Surrogate-model predictions

We ran ML-r²SCAN+rVV10 on the L12 Ni3Si(111)/AuCu3-type TmIn3(111) interface and found that its W_sep is 2.79 J/m².

We ran ML-r²SCAN+rVV10 on the orthorhombic YSi(010)/η′-Cu6Sn5(110) interface and found that its W_sep is 2.18 J/m².

We ran ML-r²SCAN+rVV10 on the TiSi2(111) [Fddd]/hexagonal Co(10-11) interface and found that its W_sep is 4.18 J/m².

We ran ML-r²SCAN+rVV10 on P4/mmm MnPd(101) on R-3m PtTe(0001) and found that its W_sep is 1.52 J/m².

We ran ML-r²SCAN+rVV10 on the trigonal Ta2C(0001)/WC-type ZrTe(10-10) interface and found that its W_sep is 2.24 J/m².

When the cubic LaRu2(100)/cubic RhSi(100) interface is calculated with ML-r²SCAN+rVV10, the W_sep is 3.25 J/m².

We ran ML-r²SCAN+rVV10 on the hexagonal GaN(11-20)/orthorhombic antiperovskite Ba3GeO(010) interface and found that its W_sep is 1.13 J/m².

We ran ML-r²SCAN+rVV10 on the cubic Co2MnSi(110)/tetragonal CoPt(001) interface and found that its W_sep is 4.45 J/m².

We ran ML-r²SCAN+rVV10 on the tetragonal YB4(001)/scheelite-type CaZnF4(001) interface (remark: this method failed a lab check: work of separation) and found that its W_sep is 1.96 J/m².

We ran ML-r²SCAN+rVV10 on Ir(001) on a litharge-type SnO(001) substrate (remark: this method failed a lab check: a work of adhesion's change between two substrates) and found that its W_sep is 2.39 J/m².

When P63/mmc Be(10-10) on Cmc21 Al4CO4(010) is calculated with ML-r²SCAN+rVV10 (remark: this method failed a lab check: work of separation), the W_sep is 1.19 J/m².

We ran ML-r²SCAN+rVV10 on P63/mmc Os(10-11) on P63mc BeO(10-10) (remark: this method failed a lab check: work of separation) and found that its W_sep is 1.48 J/m².

We ran ML-r²SCAN+rVV10 on P63/mmc Zr(0001) on P63/mmc V2GaC(10-10) and found that its W_sep is 3.11 J/m².

When C2/m CoGe(110) on R-3m LiPb(11-20) is calculated with ML-r²SCAN+rVV10, the W_sep is 1.74 J/m².

When the orthorhombic Ba2PdF6(100)/delafossite CuCrO2(1-102) interface is calculated with ML-r²SCAN+rVV10, the W_sep is 1.57 J/m².

We ran ML-r²SCAN+rVV10 on the D03 Fe3Al(110)/cubic SrTl(111) interface and found that its W_sep is 1.86 J/m².